Estimates, from a fitted model

Columns: ML-estimated polycrystalline Young's modulus [GPa]; ML-estimated room-temperature thermal conductivity [W/(m K)]; ML-estimated energy of formation [eV/at.]; ML-estimated atomic volume [Å³]; ML-estimated linear thermal expansion coefficient [10⁻⁶/K]
NdGa₃, 104 25.2 -0.60 20.5 16.8
Fe₀.₉Ni₀.₁, 182 54 -0.01 11.92 11.6
HfZrNbVCuC₅, 338 12.7 -0.57 11.21 7.8
SiNiPd₂, 206 11.3 -0.55 12.90 13.1
Ti₀.₄₅Ta₀.₅₅C, 535 40.6 -0.91 10.66 7.2
SeI₄O₁₂, 41.5 1.13 -0.39 15.42 27.7
Ag₂Te₀.₉S₀.₁, 34.1 0.240 -0.11 22.7 20.6
Fe2MoPb3O9, 80 1.75 -1.61 13.93 9.6
Al₅Ni₄F, 175 45.3 -0.96 12.25 13.7
Sr3Al5As7, 87 3.97 -0.94 24.6 9.9
Ta₀.₃₃Fe₀.₄₅Ti₀.₁₅₄Al₀.₀₆₆, 267 9.0 -0.27 14.04 8.1
Mo2ErB2, 269 32.6 -0.45 13.60 6.8
Ti₀.₈₈W₀.₁₂C, 485 29.8 -0.90 10.38 7.8
FePdAs₆, 141 3.08 -0.22 18.55 10.8
Zr₀.₉₃Ti₀.₀₇V, 68 11.5 -0.06 18.36 7.4
Mg₀.₆Au₀.₄, 71 66 -0.47 18.80 20.1